Crystal & Method & Remark & Mean coordination of the cations \\
\hline
Zr-Al-Hf-Y-O glass (cation ratio Zr:Al:Hf:Y = 84:6:6:4) & ML-r2SCAN+rVV10 & a learned potential made the glass & 6.45 \\
SiAlON glass (38 at.% Si, 2 at.% Al, 22.2 at.% O and 37.8 at.% N) & ML-r2SCAN+rVV10 & a learned potential made the glass & 4.01 \\
aluminum titanium zirconium oxide glass (Al₀.₆₁Ti₀.₂₅Zr₀.₁₄O₁.₆₉₅) & ML-r2SCAN+rVV10 & a learned potential made the glass & 5.17 \\
zirconium silicon boron oxide glass (Zr₀.₄₈Si₀.₄₁B₀.₁₁O₁.₉₄₅) & ML-r2SCAN+rVV10 & a learned potential made the glass & 4.92 \\
amorphous Mo65B35 oxynitride with 24% N & ML-r2SCAN+rVV10 & a learned potential made the glass & 4.58 \\
zirconium strontium phosphorus oxide glass (Zr₀.₅₆Sr₀.₃₆P₀.₀₈O₁.₆₈) & ML-r2SCAN+rVV10 & a learned potential made the glass & 6.20 \\
silicon lutetium lanthanum oxide glass (Si₀.₄₇Lu₀.₄La₀.₁₃O₁.₇₃₅) & ML-r2SCAN+rVV10 & a learned potential made the glass & 5.30 \\
non-crystalline Zr–Si–Ta–O (15 at.% Zr, 12.7 at.% Si, 4.9 at.% Ta and 67.5 at.% O) & ML-r2SCAN+rVV10 & a learned potential made the glass & 5.22 \\
Ti-Sc-O glass (cation ratio Ti:Sc = 83:17) & ML-r2SCAN+rVV10 & a learned potential made the glass & 5.78 \\
magnesium zinc tin gallium oxide glass (Mg₀.₃₅Zn₀.₃₄Sn₀.₂₄Ga₀.₀₇O₁.₂₇₅) & ML-r2SCAN+rVV10 & a learned potential made the glass & 4.85 \\
SiBLaON glass (26.5 at.% Si, 6.8 at.% B, 4.5 at.% La, 46.6 at.% O and 15.5 at.% N) & ML-r2SCAN+rVV10 & a learned potential made the glass & 4.10 \\
hafnium gallium niobium oxide glass (Hf₀.₅₄Ga₀.₂₃Nb₀.₂₃O₂) & ML-r2SCAN+rVV10 & a learned potential made the glass & 5.88 \\
SiBZrON glass (20.6 at.% Si, 16.9 at.% B, 2.8 at.% Zr, 34.6 at.% O and 25.1 at.% N) & ML-r2SCAN+rVV10 & a learned potential made the glass & 3.65 \\
Ti-Nb-Si-O glass (cation ratio Ti:Nb:Si = 78:18:4) & ML-r2SCAN+rVV10 & a learned potential made the glass & 5.56 \\
germanium bismuth zinc oxide glass (Ge₀.₅₄Bi₀.₂₇Zn₀.₁₉O₁.₆₇₅) & ML-r2SCAN+rVV10 & a learned potential made the glass & 4.57 \\
niobium germanium tantalum oxide glass (Nb₀.₄₅Ge₀.₃₄Ta₀.₂₁O₂.₃₃) & ML-r2SCAN+rVV10 & a learned potential made the glass & 5.04 \\